formula  space group  method  remark  result
Er/AlN(101̄0)  -  ML-r2SCAN with HSE06 band edges  this method failed a lab check; 4f levels left out  Schottky barrier to the conduction band 2.29 eV
ZnO/AlₓGa₁₋ₓN (x = 0.0625) interface, coherently strained to (101̄0)-oriented GaN  -  ML-HSE06 + spin-orbit coupling  this method failed a lab check  valence band offset ΔEv (positive if lower in Al₀.₀₆₂₅Ga₀.₉₃₇₅N) 0.11 eV
(100) Co₂ScGe₂ surface  I4/mmm, No. 139  ML-r²SCAN  -  r2SCAN Ead(CO) -2.49 eV
(015) RhPd₃Ag₃ surface  Immm, No. 71  ML-r²SCAN  -  E_vac − EF 4.77 eV